# Surrogate-model predictions for possibly hypothetical materials

ML-r²SCAN predicts that amorphous Si0.77La0.23O1.885 (remark: a learned potential made the glass) has an energy of formation of -3.10 eV atom⁻¹.
ML-r2SCAN with HSE06's shift gives amorphous As33Ge9Sb24Se34 (remark: a learned potential made the glass; this method failed a lab check) an estimated Tauc gap energy E_T of 0.89 eV.